Gd2O4 in C2/m by ML-DD-r2SCANH with spin-orbit coupling → predicted band gap 6.56 eV
Cu2ZnMnS4 (copper zinc manganese sulfide) in I-42m by ML-DD-RSH-CAM with spin-orbit coupling → predicted band gap 0.45 eV